Rough figures, taken from calculations and perturbed at random

Interstitial Be (Be_{i}) diffusion in rutile germania (q=+2) was studied in approximate DFT-r2SCAN, where its migration energy along [0 0 1] equals 0.49 eV. Within approximate DFT-r2SCAN, C-vacancy-assisted migration of C-site N in 4H-silicon carbide (q=-1) is found to have a migration barrier within the (0 0 1) plane of 3.7 eV. In migration by the interstitial mechanism in CaF2 (space group Fm-3m) (fluorite-type, charge +3) was studied in approximate DFT-r2SCAN (remark: r2SCAN's barrier changed by -0.52 eV from the smaller supercell to the larger, so it may not be converged in the cell's size; In r2SCAN a form with the displaced host atom further from the guest, or the host further rearranged, lies up to 0.4 eV below the lowest compact form; The lowest form's or the saddle's largest moves, in the smaller cell and then in HSE06, add up to over 0.8 Å, so HSE06's value is less sure), where its ΔEm for 3D migration equals 2.5 eV. Interstitial Fe (Fe_{i}) diffusion in zircon-type hafnium silicate (q=+3, unpaired electrons: 5) was studied in approximate DFT-r2SCAN, where its migration energy along [0 0 1] equals 0.42 eV. Within approximate DFT-r2SCAN, Be migration by the vacancy mechanism in GaN (space group P63mc) (wurtzite, on Ga's site, paired with a vacancy of Ga, charge -4) (remark: The guest and the vacancy have formal charges of one sign, so they may repel, and be kept together only by the definition) is found to have a migration barrier within the (0 0 1) plane of 2.13 eV. Interstitial Ru (Ru_{i}) diffusion in monoclinic zirconium dioxide (q=+4, unpaired electrons: 2) was studied in approximate DFT-r2SCAN, where its migration energy along [1 0 1] equals 2.88 eV. Within approximate DFT-HSE06, N-vacancy-assisted migration of N-site C in wurtzite aluminum nitride (q=+2) is found to have a migration barrier within the (0 0 1) plane of 3.66 eV. Interstitial K (K_{i}) diffusion in orthorhombic yttrium fluoride (q=+1) was studied in approximate DFT-HSE06, where its migration energy along [0 1 0] equals 0.06 eV.